formula, symmetry, case, method, remark, result
VO₄Te, P2₁/c, -, ML-r2SCAN+U and HSE06, -, electronic permittivity 4.65
ordered LaRh₂Ge₁.₅Si₀.₅, P4̄m2, -, ML-r2SCAN, -, bulk modulus 142 GPa
(Al₂O₃)₀.₄₅₄(SiO₂)₀.₄₆₂(Ta₂O₅)₀.₀₈₅ glass, -, -, ML-r2SCAN, a learned potential made the glass, formation energy -3.02 eV/atom
Li3Ag3Sb2S8, P1, -, ML-r2SCAN, -, hole mass 1.54 m_e
FeGaGe, Fddd, (001) surface, ML-RPBE, -, adsorption energy of H by RPBE -0.17 eV
SnAl₂As₂, Pmn2₁, "arsenic–aluminum anti-site defect pair, charge: 0", ML-r2SCAN+rVV10, -, energy to exchange two nearby atoms 3.04 eV
Sn₂Zn₄Mn₅Mg₂O₂₀, P2₁/c, -, ML-r2SCAN+U, -, hole mass 5.2 m_e
Ce₄Ca₃RaO₁₂, Imma, -, ML-r2SCAN, without LO-TO splitting, top optical phonon 642 cm-1
As₂S₃, P2₁/c, "Pd at an interstitial site, at the chemical potential limit most favorable to the defect", ML-r2SCAN+rVV10 with HSE06 band edges, further charges may be stable, formation energy with Fermi level in mid gap 1.18 eV
Sn₄AlZn₃Ba₂(112) slab, P4̄m2, -, ML-RPBE, -, adsorption energy of OH by RPBE -1.07 eV
Sb₂Se₂Te, F4̄3m, -, ML-r2SCAN+rVV10, -, hole mass 0.32 m_e
Cu₄AuCa₂As₃, P4̄m2, -, ML-r2SCAN, -, energy of formation -0.54 eV/atom